# Values estimated by a neural network (not first-principles results)

Hf4Mg7ZnO16 (space group P21) by ML-r2SCAN, quasi-harmonic to first order -> r2SCAN-calculated average linear thermal expansivity at T = 300 K 8 ppm/°C
Cr<sub>5</sub>GaGeIr (space group Pnma, No. 62) by ML-r2SCAN, quasi-harmonic to first order -> r2SCAN-calculated average linear thermal expansivity at T = 300 K 12 ppm/°C
Zr<sub>3</sub>Pb<sub>5</sub>SeO<sub>4</sub> (space group Imm2, No. 44) by ML-DFT-r2SCAN -> mean linear CTE at 300 K 12 ppm/°C
RaHfO<sub>3</sub> (space group R-3c, No. 167) by ML-r2SCAN, quasi-harmonic to first order -> r2SCAN-calculated average linear thermal expansivity at T = 300 K 8 ppm/°C
Y<sub>6</sub>Pd<sub>2</sub>C (space group P2<sub>1</sub>/c, No. 14) by ML-r2SCAN, quasi-harmonic to first order -> r2SCAN-calculated average linear thermal expansivity at T = 300 K 10 ppm/°C
SrCu2F8 (space group I422) by ML-r2SCAN, quasi-harmonic to first order -> r2SCAN-calculated average linear thermal expansivity at T = 300 K 21 ppm/°C
UZrC<sub>2</sub> (space group Fd-3m, No. 227) by ML-r2SCAN, quasi-harmonic to first order -> r2SCAN-calculated average linear thermal expansivity at T = 300 K 6 ppm/°C
Ta<sub>2</sub>GaC (space group I4/mmm, No. 139) by ML-r2SCAN, quasi-harmonic to first order -> r2SCAN-calculated average linear thermal expansivity at T = 300 K 7 ppm/°C